# Values estimated by a neural network for materials that may not exist (not simulated directly)

## cubic Ba2SmO6N (Pa-3)
ML-DFT-HSE06 results
remark: 4f levels left out
predicted minimum vertical gap between the valence and conduction bands: 3.8 eV

## monoclinic CeTl3Se3 (P21/m)
ML-r²SCAN+rVV10 results
predicted minimum vertical gap between the valence and conduction bands: 0.6 eV

## triclinic TaScCa2O6 (P-1)
ML-DFT-HSE06 results
predicted minimum vertical gap between the valence and conduction bands: 5.5 eV

## CsNiFeSnTe4 (Pc)
ML-DFT-r2SCAN results
predicted minimum vertical gap between the valence and conduction bands: 0.5 eV